Ga3Li3Si2P4 (P-3m1, No. 164) by ML-r2SCAN meta-GGA -> energy of formation -0.48 eV per atom
In0.5Ga0.5P/In0.125Ga0.875As heterojunction, strained to InAs (001) by ML-HSE06+SOC (remark: this method failed a lab check) -> electron barrier from the first layer into the second -0.36 eV
TiTeS (P21/m, No. 11) by ML-HSE06 hybrid DFT -> predicted band gap 0.00 eV
R-3m KNdS2(10-14) on Fddd TiSi2(010) by ML-r²SCAN+rVV10 (remark: this method failed a lab check) -> work of separation 0.91 J/m²